Machine-learning estimates for materials that may not exist (not simulated directly).

Cu₃Sn₄I [I4̄2d, #122], neutral iodine monovacancy | ML-r2SCAN+rVV10 | change in total supercell magnetisation on introducing a vacancy: 0.005 μB
LaPdPt [Cmcm, #63] | ML-DFT (r2SCAN) | formation energy E_f calculated with spin–orbit coupling (SOC): -0.96 eV/atom
In0.9375Ga0.0625As/In0.3125Al0.6875As0.75Sb0.25 on InP(001) | ML-HSE06 with spin–orbit coupling | estimated bandgap of In₀.₃₁₂₅Al₀.₆₈₇₅As₀.₇₅Sb₀.₂₅: 1.48 eV
NaLuB [Cmcm, #63] | ML-DFT (r2SCAN) | magnetic moment per atom: 0.001 μB per atom